Estimated by a model fitted to DFT

At the ML-r2SCAN level, diffusion of Ge-site Nb via Ge vacancies in rutile GeO2 (triply negative) shows a migration barrier of 3.27 eV.
At the ML-estimated r2SCAN level, diffusion of C-site Mn via C vacancies in 4H-SiC (net charge 0) shows a migration barrier of 4.55 eV.
At the estimated r2SCAN level, Br migration by the interstitial mechanism in BeO (P63mc) (wurtzite, charge +3) shows a migration barrier of 2.33 eV.
According to estimated HSE06, diffusion of O-site S via O vacancies in α-quartz SiO2 (doubly negative) has a migration barrier of 5.22 eV.
According to ML-r2SCAN, Co interstitial migration in rutile TiO2 (net charge 0) has a migration barrier of 0.54 eV.
At the ML-estimated HSE06 level, diffusion of Ge-site Sb via Ge vacancies in Ge (singly negative) shows a migration barrier of 0.93 eV.
At the ML-estimated HSE06 level, diffusion of P-site Cl via P vacancies in indium phosphide (InP) (singly negative) shows a migration barrier of 2.33 eV.
At the ML-predicted r2SCAN level, Pd migration by the interstitial mechanism in ZnSe (F-43m) (zinc-blende, charge +1) shows a migration barrier of 0.27 eV.
According to estimated r2SCAN, Br interstitial migration in garnet Y3Al5O12 (singly negative) has a migration barrier of 1.07 eV.
According to ML-estimated r2SCAN, As interstitial migration in zincblende ZnS (singly positive) has a migration barrier of 0.8 eV.